Within an ML model of the study of adsorption in HSE06 (starting from r²SCAN's structures), a hexagonal Zn3NiTi2(10-11) slab in P6/mmm is found to have a NH3 adsorption energy (HSE06) of -1.1 eV.

Within ML-DFT (r2SCAN), a neutral vanadium vacancy in orthorhombic VCaSb3 in Pbcm (in the vanadium-rich limit) is found to have a defect formation energy of 1.5 eV.

A neutral K vacancy in tetragonal CuKSb2 in P4/nmm (in the potassium-rich limit) was studied in ML-DFT (r2SCAN), where its defect formation energy equals 2.1 eV.

Within ML-DFT (r2SCAN), iron-cobalt-boron glass (56 at.% Fe, 33 at.% Co and 11 at.% B) (remark: a learned potential made the glass) is found to have a formation energy relative to the pure elements of 0.0 eV atom⁻¹.

Sb(0001) on CaTiO3(100) (orthorhombic perovskite structure) was studied in ML-r²SCAN+rVV10 with HSE06 band edges, where its barrier height Φ_Bn equals 0.7 eV.

Ag migration by the interstitial mechanism in AgInTe2 in R-3m (path: the easiest) was studied in ML-r²SCAN on a learned potential's paths, where its E_mig equals 0.1 eV.

A single niobium impurity atom in Al was studied in ML-DFT (r2SCAN), where its dissolution energy from the elemental solute equals -1.1 eV.

Within ML-r²SCAN+rVV10, germanium-tellurium-selenium glass (22 at.% Ge, 35 at.% Te and 43 at.% Se) (remark: a learned potential made the glass) is found to have a gravimetric density of 4.8 g/cm3.

Within ML-G0W0 with spin-orbit coupling, monoclinic FeSc2Y2B3O12 in P21 is found to have a predicted E_gap of 4.3 eV.

orthorhombic Sr5As2S2 in Cmcm was studied in ML-DFT (r2SCAN), where its high-frequency dielectric constant ε_∞ (r2SCAN) equals 6.0.

Within ML-r²SCAN with hybrid band edges, amorphous Ta0.8Dy0.2O2.3 on GaN (remark: a learned potential made the glass; this method failed a lab check; 4f levels left out) is found to have a conduction band lineup (Ta0.8Dy0.2O2.3 measured from GaN) of 1.4 eV.

Fr2KHgAs2 in P-1 was studied in ML-r²SCAN+rVV10, where its average linear thermal expansion coefficient at 300 K equals 28 ppm/°C.

Within ML-DFT (r2SCAN), tetragonal Gd4La4BrCl7O8 in P4mm is found to have an isotopically pure average lattice thermal conductivity at 300 K (r2SCAN, BTE) of 3.0 W/m·K.

tetragonal InCsSe2 in I4/mcm was studied in ML-r²SCAN+rVV10, where its static relative permittivity equals 8.

Within ML-r²SCAN+rVV10, C10H4Cl8B2Zn in P42nm is found to have a ΔE_f of -0.4 eV atom⁻¹.

Within ML-r²SCAN+rVV10, monoclinic Tl5ICl4 in C2/m is found to have an electron effective mass m* of 0.4 mₑ.

Within ML-r²SCAN with HSE06's shift, Si26.7B10.4O51N12 glass (remark: a learned potential made the glass; this method failed a lab check) is found to have a predicted Tauc gap of 5.8 eV.

monoclinic LaTl3Cl6 in C2 was studied in ML-r²SCAN+rVV10, where its effective hole mass equals 1.7 mₑ.

Within ML-r²SCAN+rVV10, triclinic Rh2Ag2UNa5I4F12 in P-1 is found to have an electron effective mass m* of 3 mₑ.

Within ML-DFT (r2SCAN), cubic HfBaN2 in Im-3m is found to have a high-frequency dielectric constant of 7.8.

Within ML-r²SCAN+U, triclinic WNb2TiO10 in P-1 is found to have a B_0 of 106 GPa.

Within ML-hybrid DFT (HSE06), monoclinic Al2LiH6BrO6 in P21 is found to have a high-frequency dielectric constant of 2.3.

Within ML-DFT (r2SCAN), the (11-20) surface of Zr3Fe8Co in R3m is found to have a workfunction of 3.9 eV.

Within ML-r²SCAN with HSE06 band edges, a Se antisite on the Ga site in tetragonal GaAgSe2 in I-42d (remark: further charges may be stable) is found to have a (+/0) thermodynamic transition level above the valence band edge of 0.5 eV.